None of the values below was calculated or measured; each is a machine-learned estimate of what the named method would yield. Some random noise has been added.

Going by ML-estimated HSE, the cluster binding energy (isolated neutral vacancy and dopants minus the neutral cluster) for a single Be3SeV defect in diamond cubic Si (Fd-3m) should be 7.5 eV.
For a system consisting of the complex formed when the N interstitial joins the vacancy-dopant cluster Sb4V in Ge, the ML-estimated HSE attachment energy (one extra neutral interstitial joining a neutral cluster, positive if bound) is 0.6 eV.
Entry for an overlayer of Al3Sc(111) on VSi-terminated trivanadium silicide (001) with Mg at a dose of 8.4e14 cm^-2 at the buried interface (remark: not checked against measurements): ML-estimated r²SCAN relaxed interfacial work of separation = about 1.44 J m-2.
Evaluating the work of separation (relaxed, with the impurity staying on whichever surface gives the lower energy) for N-terminated ε-TaN-structured tantalum nitride (11-21) coated with nickel(001), with 1.1e15 O atoms per square centimetre at the boundary (remark: this method has passed no lab check, and failed one on pairs that react) with ML-estimated r²SCAN+rVV10 gives 1.22 J m-2.
Within the ML-estimated r²SCAN approximation, the separation energy per unit area (after relaxation, impurity kept on the side that minimizes the energy) for the potassium(110)-on-yttrium hexaboride (111) interface carrying a sheet density of 6.9e14 N atoms per cm² (remark: not checked against measurements) takes the value 1.3 J m-2.
If ML-estimated HSE is used for the Sb_La–Sc_La center in hexagonal La₂O₃ (P3̄m1, trigonal), the resulting binding energy (neutral defects, > 0 is attractive) is 0.4 eV.
ML-estimated r²SCAN predicts the relaxed separation energy per unit area for an interface holding H at a coverage of 0.44 ML between rhodium(111) and α-silicon nitride-structured silicon nitride (0001) (remark: not checked against measurements) to be 1.1 J m-2.
Question: For substitutional copper adjacent to manganese in an interstitial position in diamond cubic Si (Fd-3m), what is the binding energy of the complex for neutral defects (isolated defects minus complex) in ML-estimated HSE? Answer: 2.35 eV.
